| crystal | symmetry | method | refractive index at 589 nm |
|---|---|---|---|
| cubic Rb2LiAsI6 | Fm-3m | ML-r2SCAN shifted to the HSE06 gap with spin–orbit coupling | 3.07 |